Machine-learning estimates for materials that may not exist (not calculations)

Task: estimate the ML-r²SCAN result for HfCu9In2 (R-3m).
Answer: product of resistivity and electron mean free path along the least favourable axis 13.6 ×10⁻¹⁶ Ω m²

Task: estimate the ML-r²SCAN result for SmCoGa2 (Cmmm).
Answer: product of resistivity and electron mean free path along the least favourable axis 64 ×10⁻¹⁶ Ω m²

Task: estimate the ML-r2SCAN+rVV10 result for Cd2Ga3Bi2 (C2/m).
Answer: product of resistivity and electron mean free path along the least favourable axis 22.5 ×10⁻¹⁶ Ω m²

Task: estimate the ML-r²SCAN result for Ag3Mn3Te8 (R-3m).
Answer: product of resistivity and electron mean free path along the least favourable axis 29.4 ×10⁻¹⁶ Ω m²